{"compound": "orthorhombic Cu3Y2CsSe5", "space_group": "Cmcm, No. 63", "method": "ML-r2SCAN", "m_h* (∥ c) [mₑ]": 1.20}
{"compound": "orthorhombic YBO2S", "space_group": "Cmc21, No. 36", "method": "ML-r2SCAN", "m_h* (∥ c) [mₑ]": 0.53}
{"compound": "ScIn2(BO3)3", "space_group": "P1", "method": "ML-r2SCAN", "m_h* (∥ c) [mₑ]": 5.5}
{"compound": "orthorhombic Y2SrS4", "space_group": "Pnma, No. 62", "method": "ML-r2SCAN", "m_h* (∥ c) [mₑ]": 1.43}
{"compound": "tetragonal SnMg3SrN4", "space_group": "I41/a, No. 88", "method": "ML-r2SCAN", "m_h* (∥ c) [mₑ]": 2.74}
{"compound": "orthorhombic Sn2MnS3", "space_group": "Pnma, No. 62", "method": "ML-r²SCAN+rVV10", "m_h* (∥ c) [mₑ]": 1.22}
{"compound": "LiCuSb2O2Se2", "space_group": "P-4m2", "method": "ML-r2SCAN", "m_h* (∥ c) [mₑ]": 1.75}
{"compound": "Zn7N10", "space_group": "Fdd2", "method": "ML-r2SCAN", "m_h* (∥ c) [mₑ]": 2.57}
{"compound": "orthorhombic HfNi2O4", "space_group": "Cmmm, No. 65", "method": "ML-r²SCAN+U", "m_h* (∥ c) [mₑ]": 1.04}
{"compound": "orthorhombic C2H6Au2", "space_group": "Fdd2, No. 43", "method": "ML-r²SCAN+rVV10", "m_h* (∥ c) [mₑ]": 0.39}
{"compound": "orthorhombic PuPaMg2O8", "space_group": "Cmmm, No. 65", "method": "ML-r2SCAN", "m_h* (∥ c) [mₑ]": 1.94}
{"compound": "orthorhombic Sr5GeH2S3F6", "space_group": "Pnma, No. 62", "method": "ML-r2SCAN", "m_h* (∥ c) [mₑ]": 6.9}
{"compound": "monoclinic Ge4SeTe3", "space_group": "Pm, No. 6", "method": "ML-r²SCAN+rVV10", "m_h* (∥ c) [mₑ]": 0.34}
{"compound": "triclinic ZnNaKP2O7", "space_group": "P-1, No. 2", "method": "ML-r2SCAN", "m_h* (∥ c) [mₑ]": 7.2}
{"compound": "Li6Te2S", "space_group": "I4/mmm", "method": "ML-r²SCAN+rVV10", "m_h* (∥ c) [mₑ]": 2.70}
{"compound": "tetragonal gallium antimonate", "space_group": "I-4, No. 82", "method": "ML-r²SCAN+rVV10", "m_h* (∥ c) [mₑ]": 8.4}
{"compound": "rhombohedral Al5BO5", "space_group": "R3, No. 146", "method": "ML-r2SCAN", "m_h* (∥ c) [mₑ]": 2.84}
{"compound": "trigonal V2AcCs3O8", "space_group": "P-3m1, No. 164", "method": "ML-r2SCAN", "m_h* (∥ c) [mₑ]": 5.3}
{"compound": "tetragonal YBa2FO3", "space_group": "P4/nmm, No. 129", "method": "ML-r2SCAN", "m_h* (∥ c) [mₑ]": 5.9}
{"compound": "hexagonal caesium arsenide", "space_group": "P63/mmc, No. 194", "method": "ML-r²SCAN+rVV10", "m_h* (∥ c) [mₑ]": 2.03}
{"compound": "orthorhombic CuBi2SbSe5", "space_group": "Cmc21, No. 36", "method": "ML-r2SCAN", "m_h* (∥ c) [mₑ]": 0.99}
{"compound": "RbKMg2Sb2", "space_group": "P4mm", "method": "ML-r²SCAN+rVV10", "m_h* (∥ c) [mₑ]": 11.3}
{"compound": "triclinic W2UNa2O10", "space_group": "P-1, No. 2", "method": "ML-r2SCAN", "m_h* (∥ c) [mₑ]": 3.0}
{"compound": "orthorhombic NaCsBr2", "space_group": "Cmcm, No. 63", "method": "ML-r²SCAN+rVV10", "m_h* (∥ c) [mₑ]": 2.54}
{"compound": "rhombohedral PdCaO3", "space_group": "R-3, No. 148", "method": "ML-r²SCAN+U", "m_h* (∥ c) [mₑ]": 4.6}
{"compound": "Bi2CoScO6", "space_group": "R3", "method": "ML-r²SCAN+U", "m_h* (∥ c) [mₑ]": 4.7}
{"compound": "tetragonal Zn2SrAs2", "space_group": "I4/mmm, No. 139", "method": "ML-r²SCAN+rVV10", "m_h* (∥ c) [mₑ]": 0.33}
{"compound": "Y3Mg3V5Cu2S16", "space_group": "P-1", "method": "ML-r2SCAN", "m_h* (∥ c) [mₑ]": 3.7}
{"compound": "CsLaZnS3", "space_group": "P21", "method": "ML-r²SCAN+rVV10", "m_h* (∥ c) [mₑ]": 5.3}
{"compound": "trigonal AlPrGeO6", "space_group": "P-31c, No. 163", "method": "ML-r2SCAN", "m_h* (∥ c) [mₑ]": 2.20}
{"compound": "monoclinic HgCd2MgTe4", "space_group": "Cm, No. 8", "method": "ML-r²SCAN+rVV10", "m_h* (∥ c) [mₑ]": 0.99}
{"compound": "CN", "space_group": "P63/mmc", "method": "ML-r²SCAN+rVV10", "m_h* (∥ c) [mₑ]": 1.86}